Surrogate-model predictions

Q: What does ML-HSE06 hybrid DFT give for S on Si's site next to interstitial Na in diamond cubic Si (Fd-3m)?
A: The binding energy (positive if they attract) (Fermi level at the valence band's top) is -0.68 eV.

Task: estimate the estimated HSE06 hybrid DFT result for P on As's site next to Y on Ga's site in zinc-blende GaAs (F-43m).
Answer: binding energy (positive if they attract) (between neutral defects) 0.15 eV